Surrogate-model predictions

formula; method; remark; ideal work of separation (W_sep) [J m⁻²]
monoclinic AlNbO₄(201̄)/tetragonal BaO₂(001) interface; ML-r2SCAN+rVV10; -; 0.61
cubic BaMoO₃(100)/orthorhombic OsAs₂(010) interface; ML-r2SCAN+rVV10; this method failed a lab check: work of separation; 1.26
Pm-3m LuPd(110) on R-3m Bi(01-12); ML-r2SCAN+rVV10; -; 1.68
wolframite-type ZnWO₄(010)/orthorhombic CsCuO(010) interface; ML-r2SCAN+rVV10; -; 0.42
proustite Ag₃AsS₃(112̄0)/cubic LaP(100) interface; ML-r2SCAN+rVV10; -; 1.02
hexagonal Be(101̄1)/cubic AlAs(110) interface; ML-r2SCAN+rVV10; this method failed a lab check: work of separation; 1.44
full-Heusler Co₂FeAl(100)/tetragonal FeNi(001) interface; ML-r2SCAN+rVV10; -; 4.91
P4/mbm Mo3B2(100) on Cmcm HfGe2(010); ML-r2SCAN+rVV10; -; 3.79